Surrogate-model predictions for real and hypothetical materials (not calculations)

crystal  space group  method  crystal density [g/cm^3]
Ag4TeSe5  P-1  ML-r²SCAN  6.71